Estimates, from a fitted model

# ML-estimated effective mass of electrons [m₀]; ML-estimated volume per atom [Å³]
Cs2AgClO5 (Pbca), 1.16 20
Na8PtO6, 1.28 13.1
Cd0.11Mn0.89Ga2Se4, 0.303 25
Mg0.14Zn0.86Te, 0.136 29
Cd2Si, 0.155 22
Sr2GeTe2S2, 0.408 29
Zn3.1Hg0.9Se4, 0.105 24
Al0.98B0.02N (P63mc), 0.365 10.3
Cd2Al2Se5, 0.183 25
RbSe, 0.56 40
MgGeAs2, 0.096 24
SmInS3, 0.57 22
SrMg2S3, 0.488 21
Gd2AgH7, 0.72 10.5
TaTiFeO6, 4.98 11.2
BiHSe, 0.242 21